Predictions of a model fitted to DFT for materials that may not exist (not first-principles results)

[ML-r²SCAN] VP2O6 in C2/c, #15: hole effective mass = 30.4 m_0
[ML-r²SCAN] Ba2(BO3)Br in P-3m1: hole effective mass = 2.27 m_0
[ML-r²SCAN+rVV10] C14H13Br2SbO4 in P213, #198: hole effective mass = 13.9 m_0
[ML-r²SCAN+rVV10] K3Ag3V2S8 in C2, #5: hole effective mass = 1.12 m_0